Estimates, from a fitted model

Table. ML-estimated band gap [electron volts].
Cu₀.₆₅Ga₀.₆₂Ge₀.₃₄₆₅Si₀.₀₃₈₅S₂: 2.37
Li2ZnSiSe4: 3.08
Cs₀.₆Rb₀.₄Tl₀.₉Cl₃: 2.61
Te₂Al: 1.45
Y₃Bi₅O₁₂ (I-43m, No. 217): 2.92
Cs₃Nb₂Te₀.₅₅Se₁₀.₄₅: 1.49
GeCl₂O₄: 4.30
Li₃WBrO₄: 4.89
Cu0.5Ge0.3Si0.7Pb1.75S4: 1.75
Cr₈S₉.₃Se₅.₇: 0.84
RbCu2TeS6: 1.81
Eu2AsCl: 1.20
Li₂P₇: 1.60
La₄Ba(BSe₅)₂: 2.07
Gd₁.₉₇La₀.₀₃O₂S: 4.64
Sb2Hg(SnSe3)2: 0.93
Sr2NbO3N: 1.91
KIn₅Se₈: 1.90
Mn₄Dy₆Ga₄S₁₉: 2.32
Rb₀.₉₇Cs₀.₀₃F: 10.10
Ba₂SmNb₀.₁Ta₀.₉O₆: 4.19
Zn0.6Cd0.4Se: 2.18
Sr₂GeO₃F₂: 5.56
BaCdGeSe4: 2.55
Rb₀.₉₇Cs₀.₀₃I (Pm-3m, No. 221): 5.95
Ca₁.₉₂SiRh₀.₀₈: 1.05
CsHoTe₂O₆: 3.62
Pb₂GeSe₂.₆₁S₁.₃₉ (P2₁/m, No. 11): 1.36
GaSb₀.₈₉As₀.₁₁: 0.64
Tl₄PbV₀.₅Te₂.₅ (I4/mcm, No. 140): 0.36
Cd₀.₅Ca₀.₅Cl₂: 5.95
Zn₀.₉Hg₀.₁S (F-43m, No. 216): 2.91